# ML estimates for known or invented materials

1. amorphous Al42Y38Si20 oxide: ML-HSE06 (remark: a learned potential made the glass) estimated gap with tail states 5.46 eV